Estimates, from a fitted model

# ML-estimated band gap [eV]; ML-estimated melting temperature [K]; ML-estimated elastic modulus [GPa]
Ag2ZnSn0.42Ge0.58S4 | 2.22, 1183, 54
Ce0.99Gd0.01O2 | 3.25, 2904, 221
Na4As6Ni7O24 | 3.53, 1489, 115
MgAl2Te4 | 2.67, 1248, 42.0
La3Se5AsBr2 | 2.04, 1325, 53
ScMnAsS | 0.99, 1584, 82
MnCo1.5Mo0.5O4 | 1.78, 1486, 123
chromium trisulfide | 1.09, 1117, 90
SrLiFeF6 | 4.19, 1064, 59
SbS0.2Se0.8I | 1.66, 686, 26.4
CrSb2I1.9P0.1O11 | 2.51, 1136, 94
GaN0.8Sb0.2 | 1.09, 1580, 180
Ba1.96Ca0.04CoMoO6 | 1.72, 1890, 166
K0.03Cs0.97CeCdSe3 | 2.38, 1400, 32.1
CsYMgSe3 | 2.90, 1542, 39.2
Bi2ZnO4 | 2.55, 1150, 74
Cs3Ta2AsSe11 | 1.48, 957, 22.4
BeCoSeO | 1.84, 1541, 91
CuAl3Te5 | 2.09, 1294, 54
Sr3Sb4O9 | 3.09, 1243, 55
La0.92Tl0.08Br3 | 4.87, 1003, 33.0
F0.1MgO0.9 | 7.76, 2637, 270
CsTb9Cd6S20 | 2.46, 1620, 64
CuCr0.97In0.03F6 | 2.01, 738, 57